Machine-learning estimates, not calculations

A Cl–F defect pair (Cl_C–F_C) in diamond (carbon) was studied in estimated HSE06 hybrid DFT, where its pair binding energy for Fermi level in the middle of the gap (positive means attraction) equals 6.88 eV.

Within ML-estimated HSE06 hybrid DFT, K on La's site next to Mg on Al's site in rhombohedral LaAlO3 (R-3c) is found to have a pair binding energy for Fermi level at the conduction band minimum (positive means attraction) of -0.33 eV.

A Li–Zn defect pair (Li_Sn–Zn_Sn) in rutile stannic oxide was studied in ML-predicted HSE06 hybrid DFT, where its pair binding energy for Li_Sn²⁻ + Zn_Sn²⁻ -> (Li_Sn-Zn_Sn)⁴⁻ (positive means attraction) equals -0.86 eV.

P on Si's site next to Zr on Si's site in β-Si3N4 (P63/m) was studied in ML-estimated HSE06 hybrid DFT, where its pair binding energy for neutral defects (positive means attraction) equals 1.32 eV.

Within ML-HSE06 hybrid DFT, a C–vacancy defect pair (C_O–v_Sn) in tetragonal stannous oxide is found to have a pair binding energy for Fermi level at the conduction band minimum (positive means attraction) of 1.82 eV.

A Ga–Re defect pair (Ga_Hf–Re_Zr) in ordered Hf0.5Zr0.5O2 (Pc) (long-range-ordered alloy) was studied in ML-predicted HSE06 hybrid DFT, where its pair binding energy for neutral defects (positive means attraction) equals 3.09 eV.

A Be–Ti defect pair (Be_Zr–Ti_Zr) in zirconium orthosilicate (ZrSiO4) (I4_1/amd) was studied in surrogate HSE06 hybrid DFT, where its pair binding energy for neutral defects (positive means attraction) equals 0.28 eV.

A F–Re defect pair (F_N–Re_Ga) in gallium(III) nitride (GaN) was studied in estimated HSE06 hybrid DFT, where its pair binding energy for Fermi level at the conduction band minimum (positive means attraction) equals 1.12 eV.